Estimated by a model fitted to DFT

According to ML-estimated r2SCAN+rVV10, Cmcm ZrGe2(001) on I4/mcm Ir3Si(001) has a separation work of 4.07 J m-2.
At the ML-estimated r2SCAN+rVV10 level, I4/mmm TiGa3(112) on Pnma SrCaSi(001) (remark: this method failed a lab check: work of separation) shows a separation work of 1.54 J m-2.